Calculated results with some random noise added

| Compound | Symmetry | System | Theory | Result |
|---|---|---|---|---|
| monoclinic HfO2 | P21/c | Mg on Hf's site next to N on O's site | approximate HSE06 hybrid DFT | transition level above valence band (+2/+1) 2.37 eV |
| HfZrO4 | Pc | Mg on Hf's site next to W on Hf's site, an ordered alloy | approximate HSE06 hybrid DFT | transition level above valence band (0/-1) 3.34 eV |